crystal; space group; case; method; remark; result
Sc9GdLa2O18; Pmmm, #47; -; ML-r²SCAN; -; estimated bandgap energy 3.58 eV
Hf0.54Si0.23Al0.12La0.11Ox glass; -; -; ML-r2SCAN+rVV10; a learned potential made the glass; formation energy per atom (E_form) -3.50 eV atom⁻¹
GaBiGeO5; Fd-3m, #227; -; ML-r²SCAN; -; total (electronic + ionic) dielectric constant 33.0
SiO2/HfO2 (amorphous, oxide dipole layer with Ge/Al = 75/25); -; -; ML-r²SCAN; "a learned potential made the glass; this method failed a lab check; the HfO2 is largely crystalline"; Vth change 0.022 V
Si0.51Al0.4La0.09Ox glass; -; -; ML-r²SCAN; a learned potential made the glass; formation energy per atom (ΔEf) -3.07 eV atom⁻¹
Ba4Hf3TiO12; P4/mmm; carriers: holes; ML-HSE06 with spin-orbit coupling where it matters, averaged at 300 K, over all directions; -; average effective mass of holes with the HSE06 hybrid functional 2.07 m₀
a-Al₀.₅₅Si₀.₂₂Sc₀.₁₅Mg₀.₀₈OxNy (N/(N+O) = 0.2); -; -; an ML model of a learned potential; -; volumetric mass density 3.00 g/cc
Y2ScPt; Cmme; -; ML-r²SCAN; -; estimated bandgap energy 0.00 eV